## monoclinic MgNd₂Ni₂O₆ (space group C2/m), (112̄) slab, from the bulk band edges
ML-DFT-r2SCAN results
remark: 4f levels left out
electron affinity (EA): 2.05 eV

## tetragonal H₄K₅NS₁₇Si₅Zn₄ (space group I4̄m2), (100) slab, from the bulk band edges
ML-r²SCAN+rVV10 results
electron affinity (EA): 2.24 eV

## orthorhombic Al₂Se₃ (space group Fddd), (103) slab, from the bulk band edges
ML-DFT-HSE06 results
electron affinity (EA): 4.27 eV

## LiMnFeF6 (space group P321), (0001) surface, from the bulk band edges
ML-r²SCAN+U results
electron affinity (EA): 5.53 eV